Estimated by a model fitted to DFT

compound, functional, remark, W_sep [J m-2]
tellurium (10-10) grown on calcium orthostannate (010), estimated r²SCAN+rVV10, -, 0.82
copper diselenide (010) grown on copper indium telluride (110), estimated r²SCAN+rVV10, this method failed a lab check: work of separation, 0.28
cobalt monosilicide (110) grown on Ta2Ni (110), estimated r²SCAN+rVV10, -, 4.89
Fd-3m YRh2(111) on Pm-3m SrTiO3(100), estimated r²SCAN+rVV10, this method failed a lab check: work of separation, 2.26
hafnium (10-10) grown on hexagonal carbon (0001), estimated r²SCAN+rVV10, -, 1.1
copper(II) sulfide (0001) grown on aluminum phosphate (0001), estimated r²SCAN+rVV10, this method failed a lab check: work of separation, 0.73
ruthenium diantimonide (110) grown on disilicon dinitride oxide (010), estimated r²SCAN+rVV10, -, 1.13
iridium (100) grown on HfRu (110), estimated r²SCAN+rVV10, -, 6.07